# Neural-network predictions for real and hypothetical materials

Task: estimate the ML-r²SCAN+rVV10 with HSE06 band edges result for P-4m2 HgCdTe2(001) [zincblende (100)]/Fd-3m silicon(110), coincidence cell 2.
Answer: valence offset (film less substrate) -0.09 eV

Task: estimate the ML-DFT-r2SCAN result for K4ZnP2S8 (P-1).
Answer: bulk modulus 17.5 GPa

Task: estimate the ML-DFT-r2SCAN result for Ta2Nb2BC3 (P63/mmc).
Answer: shear modulus 193 GPa

Q: What does ML-r²SCAN+rVV10 give for Fm-3m niobium carbide (100) on P4mm lead titanate (210) (remark: this method failed a lab check)?
A: The work of separation is 1.46 J/m².

Task: estimate the ML-r²SCAN+U+rVV10 result for the (01-1) surface of Cu(LiSO4)2 (P-1).
Answer: ionization potential 7.55 eV

Task: estimate the ML-r²SCAN with HSE06 band edges result for Hf at the Ta position in BaTaF7 (Pa-3) (in the growth that favours it most) (remark: further charges may be stable).
Answer: formation energy with Fermi level in mid gap -0.77 eV

Task: estimate the ML-DFT-r2SCAN result for K2CaCd2O4 (C2/m).
Answer: mean electron effective mass 0.43 electron masses

Q: What does ML-DFT-r2SCAN give for a neutral S vacancy in Cu3V4S8 (Cm) (S-rich)?
A: The formation energy is 2.35 eV.

Task: estimate the ML-r²SCAN with HSE06 band edges result for Au2Ga deposited on In2AsP(110) (remark: this method failed a lab check).
Answer: electron barrier 0.09 eV

Q: What does ML-DFT-PBEsol give for HfTe (P-6m2)?
A: The shear modulus is 66 GPa.

Task: estimate the ML-r²SCAN+rVV10 result for monolayer TiS3 on Pt3Sn(111).
Answer: unrelaxed work of separation 1.13 J/m²

Q: What does an ML model of a learned potential give for Si-Y-Ta-O-N glass (cation ratio Si:Y:Ta = 54:32:14, N/(N+O) = 0.23)?
A: The density is 4.37 g/cm³.